Crystal  Space group  Case  Method  Remark  Result
MgPdGa4  F-43m  -  ML-r2SCAN meta-GGA  -  ratio of absorption cross-section to particle volume for a small sphere suspended in water at wavelengths of 700 to 1350 nm 3.07 μm²/μm³
V3Zn  Pm-3n  -  ML-r2SCAN meta-GGA  -  square root of the mean-square Fermi velocity 1.77 ×10⁵ m/s
Ge2MgO7Sr2  No. 113  -  ML-r2SCAN meta-GGA  -  hole eff. mass (ab plane) 10.0 m_e
InGaAs (In fraction 0.125)/AlGaAs (Al fraction 0.3125) heterojunction, coherently strained to (110)-oriented Si0.95Ge0.05  -  -  ML-HSE06 with spin–orbit coupling  -  estimated Eg(In0.125Ga0.875As) 0.79 eV
CrFe2Hf  No. 123  -  ML-r2SCAN meta-GGA  -  DOS spin polarization at EF -10 %
Ba3Sb4Sc2  No. 12  point defect Sn_Ba  ML-r2SCAN+rVV10 with HSE06 band edges  further charges may be stable  (1+/0) thermodynamic transition level below the conduction band edge 0.65 eV
As5Lu12Te15Tm8  No. 2  -  ML-r2SCAN meta-GGA  -  imaginary dielectric function ε2 (interband only) at 2 eV 4.81
AlMnW8  No. 65  -  ML-r2SCAN meta-GGA  -  L* 80.1
AlLaMnO6Sr  No. 216  -  ML-r2SCAN+rVV10 and r2SCAN  -  Fröhlich coupling constant α for electrons 1.84
Rb2PtCl6  Fm-3m  O on Cl's site, in the growth that favours it most  ML-r2SCAN+rVV10 with HSE06 band edges  further charges may be stable  formation energy in the +1 charge state with the Fermi level at the valence band maximum 0.98 eV
CaO8PtTa2  No. 12  -  ML-r2SCAN meta-GGA  -  width of the largest phonon bandgap 44 1/cm
Rh2Sb3  C2/m  -  ML-r2SCAN meta-GGA  -  reflectivity (633 nm) 52.6 %